Provenance: each value below was estimated by a machine-learned model emulating the named method, and none was calculated or measured. Some random noise has been added.

With exchange and correlation described by ML-estimated r2SCAN+rVV10, the work of separation (relaxed separated slabs minus the joined interface, per unit area, with the impurity on its preferred side) for the tantalum(110)/aluminum fluoride (112̄0) interface with 4.3e14 Mn atoms per square centimetre (remark: this method failed a lab check: a work of adhesion's change between two substrates) is 0.8 J/m2.
With the ML-estimated HSE06 hybrid DFT functional, the binding energy (positive if they attract) (between neutral defects) for a Pd substitutional on Ti complexed with an interstitial W atom in rutile titanium dioxide works out to 4.54 eV.
Note on germanium containing the Cl interstitial attached to a vacancy with three Zn on neighbouring lattice sites: sequential binding energy (energy with which the preformed neutral cluster holds one further neutral interstitial) with ML-estimated HSE06 hybrid DFT is 4.46 eV.
Estimated pair binding energy for neutral defects (positive means attraction) for the Sb–W complex (Sb_Ga–Wᵢ) in IGZO (P2/m, ordered alloy structure) (ML-estimated HSE06 hybrid DFT): 1.0 eV.
Our ML-estimated HSE06 hybrid DFT estimate of the Eb (positive means attraction) for neutral pair from neutral constituents for the Ru–F complex (Ru_Ge–Fᵢ) in zinc-blende Si₀.₅Ge₀.₅ (compositionally ordered alloy) is about 0.70 eV.
